Task: estimate the ML-r2SCAN+rVV10 result for a TeO₃(112̄0)/BaMgF₄(010) stack (remark: this method failed a lab check).
Answer: ideal work of separation (W_sep) 0.76 J/m2

Q: What does ML-r2SCAN+rVV10 give for a Ta(110)/V(111) stack (remark: this method failed a lab check)?
A: The ideal work of separation (W_sep) is 4.77 J/m2.